Machine-learning estimates for real and hypothetical materials (not first-principles results).

beryllium telluride (BeTe) in P63mc, hexagonal, O_i, at the allowed chemical potentials that minimize its formation energy | ML-r2SCAN with HSE06 band edges (remark: further charges may be stable) | defect formation energy at mid-gap: 2.8 eV
copper cobalt gallium sulfide (CuCo4GaS8) in F-43m, cubic | ML-DFT-r2SCAN | average lattice thermal conductivity κL at room temperature without isotope scattering (Boltzmann transport equation, r2SCAN): 21 W m⁻¹ K⁻¹
single-layer MoSi2N4 on a TaC(100) electrode | ML-r2SCAN+rVV10 | work of separation without relaxation: 0.5 J/m^2
non-crystalline Si0.95Zr0.05O1.66N0.226 | ML-r2SCAN+rVV10 (remark: a learned potential made the glass) | E-modulus: 85 GPa
CCsN5 in P21/c, monoclinic | ML-DFT-r2SCAN | estimated energy gap: 3.6 eV
Al in I4/mmm, dilute Ru solute | ML-DFT-r2SCAN | solution energy relative to the elemental solute: -1.8 eV
amorphous Sn72Ni28 oxide | ML-DFT-r2SCAN (remark: a learned potential made the glass) | total dielectric constant (electronic + ionic): 14
non-crystalline 57Ga2O3-34.7ZnO-8.3Al2O3 (mol%) | ML-DFT-r2SCAN (remark: a learned potential made the glass) | total dielectric constant (electronic + ionic): 11
single-layer PbI2 on a Rh(110) electrode | ML-r2SCAN+rVV10 with HSE06 band edges (remark: this method failed a lab check) | electron Schottky barrier: 0.9 eV
Fm-3m Au(100) on Pnma NdScO3(100) | ML-r2SCAN+rVV10 with HSE06 band edges (remark: this method failed a lab check; 4f levels left out) | electron Schottky barrier: 3.2 eV
IrO2(100) (P42/mnm) on top of Si2CN4(100) (Aea2) | ML-r2SCAN+rVV10 with HSE06 band edges (remark: this method failed a lab check) | electron Schottky barrier: 4.2 eV
In0.875Ga0.125As/In0.25Ga0.75As0.9375P0.0625 on Ge(110) | ML-HSE06+SOC (remark: this method failed a lab check) | valence band offset Ev(In0.875Ga0.125As) − Ev(In0.25Ga0.75As0.9375P0.0625): 0.3 eV
non-crystalline Ge36Ga50S14 | ML-r2SCAN+rVV10 (remark: a learned potential made the glass) | E_form: 0.0 eV/atom
S2SeZn3 in Cc, monoclinic, Li_Zn | ML-DFT-HSE06 (remark: further charges may be stable) | charge-state transition level (-/0) referenced to the VBM: 0.1 eV
Cs2MoO6S in P21/m, monoclinic | ML-DFT-HSE06 | estimated energy gap: 4.1 eV
ScSe(100) (Fm-3m) on top of AcOCl(001) (P4/nmm) | ML-r2SCAN+rVV10 with HSE06 band edges (remark: this method failed a lab check) | electron Schottky barrier: 0.8 eV